Estimates, from a fitted model

# ML-estimated formation enthalpy [eV/atom]; ML-estimated tensile modulus [GPa]; ML-estimated coefficient of thermal conductivity [W/(m K)]; ML-estimated volume per atom [Å³ per atom]
Sc<sub>7</sub>Ni<sub>3</sub>, -0.36 56 2.3 19.6
CdCo<sub>2</sub>, 0.15 119 28 13.9
Se2Br3NO2, -0.21 16.9 1.0 24
InScS<sub>2</sub>, -1.5 71 1.9 22
Na<sub>2</sub>ZrTe<sub>3</sub>, -1.1 34.8 0.9 30
LiCe<sub>4</sub>Co<sub>6</sub>Ge<sub>11</sub>, -0.60 147 3.8 17.3
AlCl2, -1.6 14.2 2.6 28
CaInSiO4F (C2/c), -3.0 139 3.8 12.3